compound & space group & system & method & remark & result \\
\hline
La$_{3}$Th$_{3}$PaO$_{13}$ & #146 & - & ML-DFT-r2SCAN & - & hole mass 3 m_e \\
MoSi$_{2}$(110)/GaAs(110) junction & - & - & ML-r²SCAN+rVV10 & this method failed a lab check & work of separation 1.5 J/m² \\
Eu2CoH6 & P-3m1 & (0001) surface & ML-DFT-r2SCAN & - & work function 2.1 eV \\
amorphous Fe$_{77}$Co$_{16}$B$_{7}$ & - & - & ML-DFT-r2SCAN & a learned potential made the glass & density 7.7 g/cm³ \\
Ba$_{0.5}$Pb$_{0.5}$Hf$_{0.25}$Sn$_{0.75}$O$_{3}$–Ba$_{0.5}$Ca$_{0.5}$HfO$_{3}$ heterointerface, coherently strained to (001)-oriented BaSn$_{0.5}$Ge$_{0.5}$O$_{3}$ & - & - & an ML model of a dielectric-dependent hybrid + spin-orbit coupling & this method failed a lab check & hole barrier from the first layer into the second 0.6 eV \\
amorphous Ga$_{72}$Se$_{15}$Sb$_{10}$Si$_{3}$ & - & - & ML-r²SCAN+D3 & a learned potential made the glass & formation energy -0.3 eV/atom \\
CdS (cadmium sulphide) & #186 & cobalt-on-cadmium substitution & ML-r²SCAN with HSE06 band edges & further charges may be stable & transition level above valence band (0/-1) 2.5 eV \\
HfH$_{2}$ on a 3C-SiC(110) substrate & - & - & ML-r²SCAN with HSE06 band edges & this method failed a lab check & electron barrier 0.6 eV \\